| crystal | space group | theory | remark | result |
|---|---|---|---|---|
| amorphous Ti56Se44 oxide | - | ML-r²SCAN+rVV10 | a learned potential made the glass | volumetric mass density 4.01 g/cc |
| Mo2CH | R3m | ML-r²SCAN | - | ΔE_f -0.09 eV per atom |
| AgSbO3/NaNbO3 heterostructure, coherently strained to (001)-oriented La0.5Y0.5Ga0.75In0.25O3 | - | an ML model of a dielectric-dependent hybrid with spin–orbit coupling | this method failed a lab check | conduction band offset of NaNbO3 with respect to AgSbO3 1.69 eV |
| SrGe0.25Hf0.75O3/KNbO3 heterostructure, coherently strained to (001)-oriented SrTiO3 | - | an ML model of a dielectric-dependent hybrid with spin–orbit coupling | this method failed a lab check | conduction band offset of KNbO3 with respect to SrHf0.75Ge0.25O3 -3.44 eV |